ML-r²SCAN+rVV10 predicts that bilayer AuSI (remark: this method failed a lab check) has a W$_{sep}$ of 0.264 J/m2.
ML-r²SCAN+rVV10 predicts that bilayer SrBr2 (remark: this method failed a lab check) has a W$_{sep}$ of 0.219 J/m2.
ML-r²SCAN+rVV10 predicts that NbWSe$_{4}$ (2L) (remark: this method failed a lab check) has a W$_{sep}$ of 0.372 J/m2.
ML-r²SCAN+rVV10 gives ZrO(OAu)$_{2}$ (2L) (remark: this method failed a lab check) a W$_{sep}$ of 0.443 J/m2.
ML-r²SCAN+rVV10 gives bilayer FeI2 (remark: this method failed a lab check) a W$_{sep}$ of 0.216 J/m2.
ML-r²SCAN+rVV10 gives ZnTl$_{2}$Se$_{4}$ (2L) (remark: this method failed a lab check) a W$_{sep}$ of 0.323 J/m2.
ML-r²SCAN+rVV10 predicts that bilayer AgS2 (remark: this method failed a lab check) has a W$_{sep}$ of 0.388 J/m2.
ML-r²SCAN+rVV10 predicts that bilayer InTeI (remark: this method failed a lab check) has a W$_{sep}$ of 0.197 J/m2.
ML-r²SCAN+rVV10 gives ScAsS$_{4}$ (2L) (remark: this method failed a lab check) a W$_{sep}$ of 0.239 J/m2.
ML-r²SCAN+rVV10 predicts that AlSe (2L) (remark: this method failed a lab check) has a W$_{sep}$ of 0.224 J/m2.
ML-r²SCAN+rVV10 predicts that bilayer NiS (remark: this method failed a lab check) has a W$_{sep}$ of 0.454 J/m2.
ML-r²SCAN+rVV10 predicts that Pb$_{3}$As$_{2}$Te$_{6}$ (2L) (remark: this method failed a lab check) has a W$_{sep}$ of 0.349 J/m2.